Neural-network predictions for possibly hypothetical materials:

Formula & Space group & Method & Imaginary part of the dielectric function at 633 nm \\
\hline
NdCuSb2 & P4/nmm & ML-r2SCAN meta-GGA & 16.0 \\
hexagonal YMg$_2$Co$_9$ & No. 194 & ML-r2SCAN meta-GGA & 20.1 \\
SrAg6Ge2 & P4/mmm & ML-r2SCAN meta-GGA & 15.2 \\
orthorhombic Zr$_4$NbPd$_2$RuRh$_7$ & No. 59 & ML-r2SCAN meta-GGA & 28.3 \\
orthorhombic Mn$_5$Rh$_3$ & No. 65 & ML-r2SCAN meta-GGA & 32.6 \\
trigonal MnRuAl$_3$ & No. 156 & ML-r2SCAN meta-GGA & 19.2 \\
rhombohedral ScHf$_3$W$_8$ & No. 160 & ML-r2SCAN meta-GGA & 34.6 \\
tetragonal Zn$_2$Ga$_2$Cu$_{12}$Pt$_9$Rh$_3$ & No. 129 & ML-r2SCAN meta-GGA & 20.2 \\
tetragonal Sc$_3$Zn$_8$Ag$_4$GeAu$_4$ & No. 115 & ML-r2SCAN meta-GGA & 17.1 \\
tetragonal Sc$_4$NiMg & No. 123 & ML-r2SCAN meta-GGA & 13.6 \\
tetragonal Sr$_2$Cu$_3$AuIn$_4$ & No. 115 & ML-r2SCAN meta-GGA & 12.1 \\
monoclinic PdRhTiSb$_4$ & No. 8 & ML-r2SCAN meta-GGA & 23.7 \\
hexagonal Hf$_2$Co$_3$Ru & No. 190 & ML-r2SCAN meta-GGA & 31.8 \\
tetragonal Au$_2$BPd$_9$ & No. 123 & ML-r2SCAN meta-GGA & 16.8 \\
ScZr4P5 & I4/mmm & ML-r2SCAN meta-GGA & 8.3 \\
trigonal Ag$_4$Au$_3$In & No. 164 & ML-r2SCAN meta-GGA & 6.5 \\
U3Mn3Zn4Ir2Rh21 & P-6m2 & ML-r2SCAN meta-GGA & 31.1 \\
tetragonal MnIrAl$_2$ & No. 123 & ML-r2SCAN meta-GGA & 16.0 \\
tetragonal Hf$_3$MnIr$_2$ & No. 123 & ML-r2SCAN meta-GGA & 19.1 \\
Mg9Mn2Al3In6Ni4 & P3m1 & ML-r2SCAN meta-GGA & 24.8 \\
orthorhombic Mg$_2$PdRuNb$_4$ & No. 38 & ML-r2SCAN meta-GGA & 27.3 \\
Ba2Au3Zn6 & P41212 & ML-r2SCAN meta-GGA & 18.5 \\
orthorhombic Ca$_2$NiPtMo$_2$ & No. 26 & ML-r2SCAN meta-GGA & 22.6 \\
orthorhombic TiMoSn & No. 62 & ML-r2SCAN meta-GGA & 24.6 \\
tetragonal TaBe$_{12}$ & No. 139 & ML-r2SCAN meta-GGA & 17.6 \\
orthorhombic InPdAs & No. 62 & ML-r2SCAN meta-GGA & 22.3 \\
cubic Si$_3$Al & No. 221 & ML-r2SCAN meta-GGA & 25.5 \\
orthorhombic Ge$_8$PdGa$_2$ & No. 71 & ML-r2SCAN meta-GGA & 29.3 \\
La3Pd4As4 & Immm & ML-r2SCAN meta-GGA & 14.0 \\
tetragonal DyZn$_2$Bi$_2$ & No. 139 & ML-r2SCAN+rVV10 & 26.7 \\
ZnMg7 & Fm-3m & ML-r2SCAN meta-GGA & 8.4 \\
ScTi6Rh2 & C2/m & ML-r2SCAN meta-GGA & 25.0 \\